Predictions of a model fitted to DFT for possibly hypothetical materials (not first-principles results)

When PdS2 monolayer/ZrC (100) is calculated with ML-r2SCAN+rVV10 with HSE06 band edges (remark: this method failed a lab check), the φBn is 0.53 eV.
We ran ML-r2SCAN+rVV10 with HSE06 band edges on BiOBr monolayer/CoSi2 (111) (remark: this method failed a lab check) and found that its φBn is 0.07 eV.
We ran ML-r2SCAN+rVV10 with HSE06 band edges on MoS2 monolayer/Ru (11-20) (remark: this method failed a lab check) and found that its φBn is 0.95 eV.
When HfSe2 monolayer/Re (0001) is calculated with ML-r2SCAN+rVV10 with HSE06 band edges (remark: this method failed a lab check), the φBn is 0.21 eV.
When HfS2 monolayer/Ta (110) is calculated with ML-r2SCAN+rVV10 with HSE06 band edges (remark: this method failed a lab check), the φBn is 0.50 eV.
When monolayer GaSe on Sn(101) is calculated with ML-r2SCAN+rVV10 with HSE06 band edges (remark: this method failed a lab check), the φBn is 0.83 eV.
When MoSe2 monolayer/VS2 is calculated with ML-r2SCAN+rVV10 with HSE06 band edges (remark: this method failed a lab check), the φBn is 1.51 eV.
When MoSSe monolayer (S side down)/TiC (100) is calculated with ML-r2SCAN+rVV10 with HSE06 band edges (remark: this method failed a lab check), the φBn is 0.35 eV.